crystal & space group & system & functional & remark & result \\
\hline
cubic Y (yttrium) & Im-3m & P at infinite dilution & ML-r²SCAN & - & solution energy relative to the elemental solute -2.19 eV \\
monoclinic Rh2GeSb & P21/m & - & ML-r²SCAN & - & Drude plasma frequency 3.61 eV \\
trigonal Ni20Sc3B6 & P-3m1 & - & ML-r²SCAN & - & ρ(300 K) 26.3 μΩ-cm \\
orthorhombic SrZrKF7 & Pnma & - & ML-PBE0 & - & ε_∞ 2.17 \\
junction between gallium arsenide and In0.5Al0.3125Ga0.1875As0.875P0.125, pseudomorphic on InP(001) & - & - & ML-HSE06 + SOC & this method failed a lab check & conduction band offset ΔE_c (positive if lower in GaAs) 0.13 eV \\
triclinic Ge12H30Br4O4 & P-1 & - & ML-HSE06 & - & predicted energy band gap 4.30 eV \\
orthorhombic Cu3P4S3Br3 & Pnma & interstitial H atom & ML-HSE06 & further charges may be stable & (0/-) defect level above the top of the valence band 1.37 eV \\
amorphous Si0.75Sr0.25O1.75 & - & - & ML-r2SCAN+rVV10 & a learned potential made the glass & energy of formation ΔE_f -3.09 eV per atom \\
orthorhombic MnSr3N4 & Pmn21 & - & ML-r²SCAN & - & Drude plasma frequency 0.58 eV \\
(130) orthorhombic Fe3Sc4Sr2Si3 surface & Immm & - & ML-r²SCAN & - & work function 3.04 eV \\
junction between BiAlxSc1−xO3 (x = 0.5) and Sr0.5Ca0.5Zr0.5Hf0.5O3, pseudomorphic on KTaO3(001) & - & - & an ML model of a dielectric-dependent hybrid + SOC & this method failed a lab check & conduction band offset ΔE_c (positive if lower in BiAl0.5Sc0.5O3) 1.81 eV \\
interface between scandium trialuminide (111) and silicon nitride (10−10) (α-silicon nitride type) & - & - & ML-r2SCAN+rVV10 & this method failed a lab check & interfacial work of separation 2.43 J/m2 \\
(021) orthorhombic MoLa2Ge6 surface & C222 & - & ML-r²SCAN & - & work function 4.01 eV \\
amorphous Ga0.25As0.1Te0.65 & - & - & an ML model of a learned potential & - & mass density ρ_m 5.28 g/cm³ \\
(20-25) rhombohedral Ta5Ga13HIr surface & R3m & - & ML-r²SCAN & - & surface energy σ 1.28 J/m2 \\
monoclinic ZnCu2SiTeS3 & Cm & neutral Zn vacancy defect, in the zinc-rich limit & ML-r²SCAN & - & formation enthalpy 1.46 eV \\
InAlP2(001) covered by BaGe6 & - & - & ML-r2SCAN with HSE06 band edges & this method failed a lab check & n-type barrier height 1.07 eV \\
monoclinic NbLa2KO6 & C2/m & - & ML-r²SCAN & - & hole eff. mass 4.0 m0 \\
(112) tetragonal Ga5ZnCa surface & P4/mmm & - & ML-r²SCAN & - & work function 3.88 eV \\
amorphous Ni50Si37Al13 oxynitride with 22% N & - & - & ML-r2SCAN+rVV10 & a learned potential made the glass & tensile modulus 111 GPa \\
Hf5ScN4 & C2/m & - & ML-r²SCAN & - & elastic shear modulus 116 GPa \\
β-Ga2O3/β-Al1.25Ga0.75O3 on β-Al1.5Ga0.5O3(001) & - & - & an ML model of a dielectric-dependent hybrid + SOC & this method failed a lab check & conduction band offset ΔE_c (positive if lower in β-Ga2O3) 1.25 eV \\
trigonal MgBe2N2(10-11) on rhombohedral NaInSe2(10-14) & - & - & ML-r2SCAN+rVV10 with HSE06 band edges & - & valence band offset ΔE_v (positive if lower in NaInSe2) 0.45 eV \\
(110) monoclinic Zn2Pt7U surface & C2/m & - & ML-GGA-PBEsol & - & work function 4.98 eV \\
trigonal IrSr2N & P3112 & - & ML-r²SCAN & - & elastic shear modulus 27.0 GPa \\
(010) monoclinic Ti5Sc2Y3N10 surface & Pm & - & ML-RPBE & - & RPBE adsorption energy of CO -0.83 eV \\
junction between SrTixGe1−xO3 (x = 0.75) and yttrium indium oxide, pseudomorphic on LaAl0.5Y0.5O3(001) & - & - & an ML model of a dielectric-dependent hybrid + SOC & this method failed a lab check & conduction band offset ΔE_c (positive if lower in SrTi0.75Ge0.25O3) 1.22 eV \\
amorphous Ti0.84P0.1Al0.06O2.02 & - & - & ML-r2SCAN+rVV10 & a learned potential made the glass & energy of formation ΔE_f -3.19 eV per atom \\
MgGa4O7 & C2/c & - & ML-HSE06 & - & ε_∞ 3.07 \\
interface between Pt3Sn(111) and rutile-type magnesium fluoride (110) & - & - & ML-r2SCAN+rVV10 with HSE06 band edges & - & n-type barrier height 3.29 eV \\
tetragonal Ga12TiNb3 & P4/mmm & - & ML-r²SCAN & - & ΔE_f -0.28 eV per atom \\
triclinic C28H34Cl4Cu2P4O2 & P1 & - & ML-r2SCAN+rVV10 & - & ΔE_f -0.16 eV per atom \\